| formula | method | remark | mass density ρ_m [g/cm³] |
|---|---|---|---|
| Fe83B12Ga5 glass | ML-r2SCAN | a learned potential made the glass | 7.48 |
| Ta79Co12W9 glass | ML-r2SCAN | a learned potential made the glass | 15.85 |
| amorphous Si76B8Al16 | ML-r2SCAN | a learned potential made the glass | 3.60 |
| amorphous La2O3-HfO2-Ta2O5-TiO2 (molar ratio 34.3:43.8:11.7:10.2) | ML-r2SCAN+rVV10 | a learned potential made the glass | 7.31 |
| Fe71B15Co14 glass | ML-r2SCAN | a learned potential made the glass | 7.59 |
| amorphous Sn78Zr14Ti8 oxide | ML-r2SCAN+rVV10 | a learned potential made the glass | 6.22 |
| amorphous Al0.64Si0.36O1.51N0.11 | ML-r2SCAN+rVV10 | a learned potential made the glass | 2.87 |
| amorphous Si91Cu5B4 oxide | ML-r2SCAN+rVV10 | a learned potential made the glass | 2.27 |